Estimated by a model fitted to DFT

P6/mmm TaB2(0001) on Fm-3m Pb(100); surrogate r2SCAN+rVV10; ideal work of separation: 2.57 J m⁻²
Ru(0001)/Ni2Si(100); surrogate r2SCAN+rVV10 (remark: this method has passed no lab check, and failed one on pairs that react); ideal work of separation: 4.38 J m⁻²
P63/mmc Be(10-11) on Cmc21 Zn2PN3(100); surrogate r2SCAN+rVV10 (remark: this method failed a lab check: work of separation); ideal work of separation: 1.72 J m⁻²
Fm-3m CrN(100) on P4/nmm LaSF(001); surrogate r2SCAN+rVV10; ideal work of separation: 0.77 J m⁻²
orthorhombic SrRuO3(010)/cubic CaS(100) interface; surrogate r2SCAN+rVV10 (remark: this method failed a lab check: work of separation); ideal work of separation: 2.48 J m⁻²
Ag(001) on B-ended AlB2(0001) (aluminium diboride structure); surrogate r2SCAN+rVV10 (remark: this method has passed no lab check, and failed one on pairs that react); ideal work of separation: 2.05 J m⁻²
hexagonal Zr5Al3C(10-10)/orthorhombic Bi2TeO5(100) interface; surrogate r2SCAN+rVV10 (remark: this method failed a lab check: work of separation); ideal work of separation: 1.73 J m⁻²
hexagonal Cd(0001)/cubic Ge(111) interface; surrogate r2SCAN+rVV10 (remark: this method failed a lab check: work of separation); ideal work of separation: 1.36 J m⁻²
Pm-3m Ni3Ge(111) on Im-3m Nb(110); surrogate r2SCAN+rVV10; ideal work of separation: 4.35 J m⁻²
TaN(10-11) (P-62m)/tetragonal SrMoO4(001) interface; surrogate r2SCAN+rVV10 (remark: this method failed a lab check: work of separation); ideal work of separation: 1.56 J m⁻²
Fm-3m Rh(110) on P4/nmm LaCuOS(101); surrogate r2SCAN+rVV10 (remark: this method failed a lab check: work of separation); ideal work of separation: 2.14 J m⁻²
Pm-3m TbZn(110) on Cmc21 MoP2(111); surrogate r2SCAN+rVV10; ideal work of separation: 2.91 J m⁻²
Pnma Ru4Si3(001) on Pm-3m Pd3Sn(100); surrogate r2SCAN+rVV10; ideal work of separation: 3.7 J m⁻²
tetragonal MnPt(101)/cubic ZrIr3(111) interface; surrogate r2SCAN+rVV10; ideal work of separation: 4.69 J m⁻²
cubic Li(110)/hexagonal MgMoN2(10-12) interface; surrogate r2SCAN+rVV10 (remark: this method failed a lab check: work of separation); ideal work of separation: 2.24 J m⁻²
hexagonal PtSb(10-11)/cubic ZnSe(111)B interface; surrogate r2SCAN+rVV10 (remark: this method failed a lab check: work of separation); ideal work of separation: 1.22 J m⁻²
orthorhombic PtGe2(110)/rhombohedral KLuS2(10-14) interface; surrogate r2SCAN+rVV10 (remark: this method failed a lab check: work of separation); ideal work of separation: 0.55 J m⁻²
tetragonal BaTiO3(100)/cubic MgSe2(100) interface; surrogate r2SCAN+rVV10; ideal work of separation: 0.71 J m⁻²
I4/mmm Sr3Ti2O7(001) on Fm-3m MnSe(100); surrogate r2SCAN+rVV10; ideal work of separation: 1.22 J m⁻²
cubic CuCl(110)/orthorhombic Rh2O3(001) interface; surrogate r2SCAN+rVV10; ideal work of separation: 1.1 J m⁻²
cubic Pd3Sn(110)/cubic Nb(100) interface; surrogate r2SCAN+rVV10; ideal work of separation: 4.15 J m⁻²
cubic YNi2(110)/trigonal Ti2O(0001) interface; surrogate r2SCAN+rVV10; ideal work of separation: 4.39 J m⁻²
RuAl(110)/Ta2Si(112); surrogate r2SCAN+rVV10 (remark: this method has passed no lab check, and failed one on pairs that react); ideal work of separation: 4.23 J m⁻²
Na(110)/N-terminated Ti3AlN(111); surrogate r2SCAN+rVV10 (remark: this method has passed no lab check, and failed one on pairs that react); ideal work of separation: 1.22 J m⁻²